Approximate values from a learned model for known or invented materials (not simulated directly).

Compound, Space group, System, Method, Remark, Result
monolayer SnS2 on MoSi2(110), -, -, ML-r2SCAN+rVV10 with HSE06 band edges, this method failed a lab check, φBn 0.32 eV
orthorhombic Ti₂Zn₂In, #65, -, ML-DFT (r2SCAN), -, shear modulus G 65 GPa
trigonal CsThTi₂FeAs₃, #156, -, "ML-r2SCAN, quasi-harmonic to first order", -, r²SCAN orientation-averaged coefficient of linear thermal expansion at room temperature 11.5 ppm/K
Si₀.₄₉La₀.₄₆Zr₀.₀₅O₁.₇₇ glass, -, -, ML-r2SCAN with HSE06's shift, a learned potential made the glass; this method failed a lab check, predicted Tauc gap energy ET 6.07 eV
monoclinic PuSn₂GeTe₄, #10, -, ML-hybrid DFT (HSE06), -, predicted Eg 0.00 eV
film of a-Ba₀.₅Lu₀.₅O₁.₀₇N₀.₁₂ on InAs, -, -, ML-r2SCAN with hybrid band edges, a learned potential made the glass; this method failed a lab check, "conduction band offset (CBO, barrier for electrons) 2.50 eV"
trigonal CsMnInBr₆, #149, -, ML-hybrid DFT (HSE06), -, predicted Eg 3.52 eV
trigonal Ta₉Nb₇B₁₂N₆, #162, (21̄1̄4) surface plane, ML-DFT (r2SCAN), -, surface energy γ 2.50 J m⁻²
monoclinic CrO₃, #14, "native O interstitial (Oᵢ), in the growth that favours it most", ML-r2SCAN with HSE06 band edges, further charges may be stable, formation energy with the Fermi level at midgap 1.84 eV
K2(SH)I, P21/m, -, ML-r2SCAN+rVV10, -, effective mass of a hole (m*h) 3.04 m_e
1L ZrS₃ contacted by ZrSiSe, -, -, ML-r2SCAN+rVV10 with HSE06 band edges, this method failed a lab check, φBn 0.29 eV
glassy B₁₈Fe₅₁W₁₈Zr₁₃, -, -, ML-DFT (r2SCAN), a learned potential made the glass, energy of formation from the elements 0.08 eV/atom